Estimates, from a fitted model

# ML-estimated band gap [electronvolts]; ML-estimated linear expansion coefficient [10⁻⁶/K]; ML-estimated mean atomic volume [Å³]
Na3SBr | 3.46 32 25
Mg2PbS2 | 1.66 17 22
Sr0.05Ca3.95La2O7 | 5.43 12 15.4
Lu2MnPdO6 | 1.28 9 11.3
LaFe0.98Sc0.02TeO6 | 2.44 6.2 13.2
SiGeS3 | 2.71 14 23
Al0.72Ga0.28As | 2.18 5.1 23
Ti0.7Ge0.3CaO3 | 3.36 12 11.0